Q: What does ML-r2SCAN+rVV10 give for PtHf2Se6 in P4/nbm?
A: The plasma frequency is 0.96 eV.

Task: estimate the ML-DFT (r2SCAN) result for intermetallic Zr11PaFe12Ni2 in P4/mmm.
Answer: plasma frequency 3.40 eV

Task: estimate the ML-DFT (r2SCAN) result for intermetallic Zr2CdAl in P4/mmm.
Answer: plasma frequency 4.34 eV

Task: estimate the ML-DFT (r2SCAN) result for the copper magnesium sulfide CuMgS2 in P-4m2.
Answer: plasma frequency 3.00 eV

Q: What does ML-r2SCAN+rVV10 give for the strontium lanthanum selenide Sr2LaSe3 in P-3m1?
A: The plasma frequency is 2.75 eV.

Task: estimate the ML-DFT (r2SCAN) result for intermetallic HfY5Al3 in P4/nmm.
Answer: plasma frequency 2.11 eV

Q: What does ML-DFT (r2SCAN) give for the terbium bismuth oxide Tb5BiO5 in C2/m?
A: The plasma energy in r2SCAN is 2.52 eV.

Q: What does ML-DFT (r2SCAN) give for Sm5K3 in I4/mcm?
A: The plasma frequency is 1.54 eV.

Q: What does ML-DFT (r2SCAN) give for BaMgInGe2 in I-4m2?
A: The plasma frequency is 4.02 eV.

Q: What does ML-DFT (r2SCAN) give for the platinum copper germanide Pt2Cu5Ge in Pbam?
A: The plasma frequency is 4.98 eV.

Task: estimate the ML-DFT (r2SCAN) result for Sc7NbB16 in P6/mmm.
Answer: plasma frequency 4.37 eV

Q: What does ML-DFT (r2SCAN) give for Ca3Mn7Sb3As7 in P-6m2?
A: The plasma frequency is 2.11 eV.

Task: estimate the ML-DFT (r2SCAN) result for SbAuRuTi in F-43m.
Answer: plasma frequency 2.92 eV

Task: estimate the ML-DFT (r2SCAN) result for intermetallic Cu5Ag3Pd18Ru2 in R-3m.
Answer: plasma frequency 3.95 eV

Q: What does ML-DFT (r2SCAN) give for the manganese molybdenum silicide MnMoSi2 in Pmc21?
A: The plasma frequency is 2.29 eV.

Q: What does ML-DFT (r2SCAN) give for Co3RuBe4 in Fmm2?
A: The plasma frequency is 4.35 eV.

Q: What does ML-DFT (r2SCAN) give for the scandium osmium antimonide ScOs2Sb in Fm-3m?
A: The plasma frequency is 1.21 eV.

Q: What does ML-DFT (r2SCAN) give for La2NiAuGa in P21/m?
A: The plasma frequency is 2.72 eV.

Task: estimate the ML-DFT (r2SCAN) result for intermetallic LiZrPd6 in P4/mmm.
Answer: plasma frequency 4.28 eV

Q: What does ML-DFT (r2SCAN) give for intermetallic TiCu4ZnAl2 in P4/mmm?
A: The plasma frequency is 4.61 eV.

Q: What does ML-DFT (r2SCAN) give for intermetallic Zn3In6Ir5Au10 in Cmmm?
A: The plasma frequency is 4.63 eV.

Q: What does ML-r2SCAN+rVV10 give for Ca2Ti3Co3Si2Te20 in P321?
A: The plasma frequency is 1.33 eV.

Q: What does ML-DFT (r2SCAN) give for the niobium nickel nitride Nb4Ni2N5 in P2/m?
A: The plasma frequency is 2.92 eV.

Q: What does ML-r2SCAN+rVV10 give for the zirconium zinc antimonide Zr5ZnSb2 in I4/mcm?
A: The plasma frequency is 2.57 eV.

Q: What does ML-DFT (r2SCAN) give for intermetallic SrRhMg3 in Cmcm?
A: The plasma frequency is 4.04 eV.

Q: What does ML-DFT (r2SCAN) give for intermetallic Y2Pa3Al3 in R-3m?
A: The plasma frequency is 2.32 eV.

Q: What does ML-DFT (r2SCAN) give for intermetallic LaCuCd in P-62m?
A: The plasma frequency is 3.48 eV.

Task: estimate the ML-DFT (r2SCAN) result for intermetallic Mg6Zn10Cu in P-31m.
Answer: plasma frequency 5.87 eV

Q: What does ML-DFT (r2SCAN) give for Fe4CoAl5 in P4/m?
A: The plasma frequency is 2.42 eV.

Q: What does ML-DFT (r2SCAN) give for the palladium selenide PdSe2 in C2/m?
A: The plasma frequency is 3.04 eV.

Q: What does ML-DFT (r2SCAN) give for intermetallic PdMnRhGa in F-43m?
A: The plasma frequency is 5.34 eV.

Task: estimate the ML-DFT (r2SCAN) result for the platinum silicide Pt3Si in I4/mmm.
Answer: plasma frequency 2.87 eV